Estimates, from a fitted model

Table. ML-estimated volume per atom [Å³].
Ca3La2B4O12: 12.09
Li3PS2O2: 14.38
Ti16Ag6Sb6O21: 14.37
EuNi2Sb2: 19.89
NaH2SeAsO3: 14.09
Na2Ba3O7N4H4: 13.97
SrMg5P3HCO16: 10.96
Li7Fe6O16: 9.32
Rb8CO6: 22.4
CsSmAs4O12: 15.48
Nd2Ti2SiO9: 12.22
SrH4PO5F: 10.62
Li3Ti2P2.97V0.03O12: 11.23
Ho2GeSO4 (Pbcm, #57): 14.26
K3Ag2Sn2Sb5S14: 25.5
ScVSi: 16.57
ZnPtTeO6: 11.23
InS4C5Cl4: 22.7
TmGa8Co2: 16.05
CsGdN4O12 (P21/c): 14.26
La3Ta2N5S2: 16.35
AgTe4Rh (P2/c, #13): 25.3
CuMo3: 14.71
H10C9SClO3: 10.43
Rb2TaKS4: 31.4
MnBeH8Cl4O4: 13.08
Yb6FeBi1.2Sb0.8: 29.4
LiGa2S (Fm-3m, #225): 18.29
La4GeS2As: 27.9
Na2NiP2: 19.34
Cu3TeS3F: 18.45
Li8CuC5Br2N3: 14.90